Machine-learning estimates for known or invented materials (not calculations)

With ML-r²SCAN, we obtain for MgGa10Pd8Ru3 in P21/c a transverse sound velocity of 2.4 km/s. With ML-r2SCAN+rVV10, we obtain for AlBr<sub>3</sub> in R-3 (at 300 K) an off-diagonal contribution to lattice thermal conductivity in percent of 4. Calculations on RbKHgCl4 in P21/m with ML-r2SCAN+rVV10 shifted to the HSE06 gap yield a long-wavelength Δn of 0.04. With ML-r²SCAN, we obtain for Sc<sub>2</sub>FZn in Fm-3m an imaginary part of the interband dielectric function at 1 eV of 16.